MgNi$_{3}$N$_{8}$O$_{24}$ (space group Pbcn), point defect v$_\text{N}$, defect formation energy minimized over growth conditions | ML-r²SCAN with HSE06 band edges (remark: further charges may be stable) | defect formation energy with E$_{F}$ halfway between the VBM and CBM 2.82 eV